Surrogate-model predictions

P42/mnm IrO2(110) on Fm-3m Co2MnGa(100)
functional: ML-r2SCAN+rVV10
ideal work of separation (W_sep): 3.98 J/m2

trigonal TiTe2(0001)/cuprite Cu2O(111)
functional: ML-r2SCAN+rVV10
remark: this method failed a lab check: work of separation
ideal work of separation (W_sep): 0.81 J/m2

full-Heusler Co2MnGe(111)/cubic ScPt3(100)
functional: ML-r2SCAN+rVV10
ideal work of separation (W_sep): 4.51 J/m2

AlB2-type ThNi2(10-10)/cubic ZrRu(110)
functional: ML-r2SCAN+rVV10
ideal work of separation (W_sep): 4.31 J/m2

hexagonal LiPd(10-10)/tetragonal Ba2ZnN2(101)
functional: ML-r2SCAN+rVV10
remark: this method failed a lab check: work of separation
ideal work of separation (W_sep): 1.02 J/m2

B-terminated MgB2(0001) with a Sb(0001) overlayer
functional: ML-r2SCAN+rVV10
remark: this method has passed no lab check, and failed one on pairs that react
separation work: 1.42 J/m2

Y(0001) on BaO-ended BaTiO3(001) (cubic perovskite structure)
functional: ML-r2SCAN+rVV10
remark: this method failed a lab check: a work of adhesion's change between two substrates
separation work: 1.05 J/m2

trigonal Sc2C(0001)/TiO2(110) (P4_2/mnm)
functional: ML-r2SCAN+rVV10
remark: this method failed a lab check: work of separation
ideal work of separation (W_sep): 3.48 J/m2